crystal & functional & unrelaxed interfacial cleavage energy [J/m2] \\
\hline
monolayer ZrNCl on Sn(101) & ML-r2SCAN+rVV10 & 0.3 \\
single-layer PtSe2 in contact with In(101) & ML-r2SCAN+rVV10 & 0.6 \\
single-layer HfSe2 in contact with HfSiS & ML-r2SCAN+rVV10 & 0.3 \\
monolayer phosphorene on NiAl(110) & ML-r2SCAN+rVV10 & 1.5 \\
single-layer PtTe2 in contact with AuAl2(111) & ML-r2SCAN+rVV10 & 0.9 \\
single-layer GaSe in contact with ZrSiS & ML-r2SCAN+rVV10 & 0.3 \\
monolayer SnS on TaC(100) & ML-r2SCAN+rVV10 & 0.8 \\
monolayer ZrS2 on Bi(0001) & ML-r2SCAN+rVV10 & 0.3 \\